Rough figures, taken from calculations and perturbed at random

4H-silicon carbide, (O_C–N_C) defect complex
functional: approximate HSE06
E_b (energy cost of separating the pair) for E_F at the CBM: 1.09 eV

monoclinic HfO2 (space group P21/c), Ba on Hf's site next to Sc on Hf's site
functional: approximate HSE06
remark: the host may rearrange around Ba_Hf–Sc_Hf(0); the host may rearrange around Ba_Hf(0)
E_b (energy cost of separating the pair) for neutral defects: 0.93 eV

α-quartz silicon dioxide (space group P3221), (Cu_i–Sn_Si) defect complex
functional: approximate HSE06
E_b (energy cost of separating the pair) for (Sn_Si-Cu_i)¹⁺ from Sn_Si⁰ + Cu_i¹⁺: 0.08 eV

hexagonal gallium(III) nitride, (O_N–Cd_Ga) defect complex
functional: approximate HSE06
E_b (energy cost of separating the pair) for neutral defects: 3.16 eV